# Predictions of a model fitted to DFT for possibly hypothetical materials (not simulated directly)

PrCd (111) [Pm-3m] on top of CuMnAs (110) [P4/nmm]; ML-r2SCAN+rVV10 (remark: this method failed a lab check); W_sep: 2.17 J/m²
P63/mmc BN(0001) on P312 SrGeTeO6(11-20); ML-r2SCAN+rVV10 (remark: this method failed a lab check); W_sep: 0.35 J/m²